compound	space group	system	method	remark	result
cubic Mg9BeZn2S12	P-43m, cubic	-	ML-r²SCAN	-	bulk modulus 65 GPa
monoclinic ordered Al1.5In4.5Ga2Ag	Pm, monoclinic	-	ML-r2SCAN+rVV10	-	bulk modulus 58 GPa
amorphous 75.8SiO2·13B2O3·11.2Al2O3	-	-	ML-r2SCAN+rVV10	a learned potential made the glass	material density 2.2 g/cm^3
interface of In0.75Ga0.25As0.8125Sb0.1875 with In0.6875Al0.0625Ga0.25As, coherently strained to (001)-oriented GaSb	-	-	ML-HSE06 with spin–orbit coupling	this method failed a lab check	VBO (In0.75Ga0.25As0.8125Sb0.1875 − In0.6875Al0.0625Ga0.25As) 0.1 eV
triclinic Hg7In32TcSe24	P1, triclinic	-	ML-r2SCAN+rVV10	-	estimated band gap 0.0 eV
PbSn0.5Ti0.5O3/K0.5Ag0.5NbO3 on YGaS3(001)	-	-	an ML model of a dielectric-dependent hybrid with spin–orbit coupling	this method failed a lab check	VBO (PbSn0.5Ti0.5O3 − K0.5Ag0.5NbO3) 0.4 eV
Ga2Ge2SeS	P3m1	at 300 K	ML-r2SCAN+rVV10	-	isotopically pure lattice thermal conductivity 17 W/(m·K)
interface of Al0.5Ga0.5As0.3125P0.6875 with Al0.4375Ga0.5625As0.75P0.25, coherently strained to (001)-oriented AlAs0.8125P0.1875	-	-	ML-HSE06 with spin–orbit coupling	this method failed a lab check	CBO (Al0.4375Ga0.5625As0.75P0.25 − Al0.5Ga0.5As0.3125P0.6875) 0.2 eV